Learned estimates of DFT results for possibly hypothetical materials.

Compound & Method & Remark & Work of separation [J/m²] \\
\hline
Fd-3m SrPd2(110) on Pm-3m MgAu(110), fit 4 & ML-r2SCAN+rVV10 & this method failed a lab check & 2.27 \\
HfZrO4(001) [P-1] [baddeleyite (001)] covered by BiFeO3(11-20) [R3c] & ML-r2SCAN+rVV10 & this method failed a lab check & 2.42 \\
KAgO(110) [I4/mmm] covered by AlN(11-20) [P6_3mc], coincidence cell 2 & ML-r2SCAN+rVV10 & this method failed a lab check & 1.04 \\
P21/c LaTaO4(001) on R-3c LaAlO3(11-20) & ML-r2SCAN+rVV10 & this method failed a lab check & 1.54 \\
Sr2NBr(10-14) [R-3m] covered by NiS(10-11) [R3m] & ML-r2SCAN+rVV10 & this method failed a lab check & 1.18 \\
TiSi2(010) [Cmcm] covered by Hf3Si2(100) [P4/mbm] & ML-r2SCAN+rVV10 & this method failed a lab check & 3.80 \\
CuAlSe2(110) [I-42d] covered by RbBr(100) [Fm-3m] & ML-r2SCAN+rVV10 & this method failed a lab check & 0.23 \\
P-3m1 MgCl2(0001) on P3221 SiO2(10-10) & ML-r2SCAN+rVV10 & this method failed a lab check & 0.35 \\
Cu2CdGeTe4(001) [I-42m] covered by GaO2H(100) [Pnma] & ML-r2SCAN+rVV10 & this method failed a lab check & 0.34 \\
SrSe(100) [Fm-3m] covered by Pt5Se4(001) [P2_1/c] & ML-r2SCAN+rVV10 & this method failed a lab check & 0.68 \\
PbCl2(001) [Pnma] covered by TiAl3(001) [I4/mmm] & ML-r2SCAN+rVV10 & this method failed a lab check & 0.99 \\
IrF3(01-12) [R-3c] covered by Nb3B4(001) [Immm] & ML-r2SCAN+rVV10 & this method failed a lab check & 3.31 \\
Si3N4(11-20) [P6_3/m] covered by BaAgP(10-10) [P6_3/mmc] & ML-r2SCAN+rVV10 & this method failed a lab check & 1.72 \\
AlAs(111)A [F-43m] covered by CuNbO3(021) [C2/m], coincidence cell 2 & ML-r2SCAN+rVV10 & this method failed a lab check & 1.56 \\
Fe3C(110) [Pnma] covered by CdO(100) [Fm-3m] & ML-r2SCAN+rVV10 & this method failed a lab check & 2.08 \\
YAg(111) [Pm-3m] covered by Al(111) [Fm-3m] & ML-r2SCAN+rVV10 & this method failed a lab check & 2.31 \\